ML estimates for known or invented materials (not first-principles results).

ML-r2SCAN with HSE06 band edges gives an Y(Zr) center in Sr2Zr3O8 (C2/m) (at the chemical potential limit most favorable to the defect) (remark: further charges may be stable) a formation energy with the Fermi level at midgap of 0.20 eV.
an ML model of the study of a defect (r2SCAN, against HSE06's band edges) predicts that an Ag(i) center in Y2TiO5 (Pnma) (remark: further charges may be stable) has an energy of formation of the defect with the Fermi energy at the gap centre, in the growth limit that favours it of 2.42 eV.